Estimates, from a fitted model

For each compound: ML-estimated band gap [electronvolts]; ML-estimated highest phonon frequency [meV]; ML-estimated room-temperature thermal conductivity [W/m·K]
NiAsO3 3.40 102 5.3
Cd0.75Zn0.25Se 1.84 26.2 3.36
Sn0.02Si0.98Sb 1.19 52.4 8.8
P24LaO39 4.96 154 3.43
Ag2In2Sc2S7 1.90 43.4 1.27
Na2Cd3(TeO3)4 3.94 89.8 1.19
Hg2Sn2Ga6Al3As13 0.99 46.3 2.41
Bi0.9Y0.1VO4 2.66 114 1.69